Estimates, from a fitted model

For each compound: ML-estimated thermal conductivity λ [W/(m K)]; ML-estimated melting point T_m [K]; ML-estimated volume per atom [Å³]
Fd-3m Rb8SnSb4 is 0.54, 899, 44.4
Ca2Ta2V2O9 is 3.08, 2148, 11.72
NaAlS2 is 3.18, 1269, 22.0
MgGeAs2P2 is 2.75, 1019, 20.8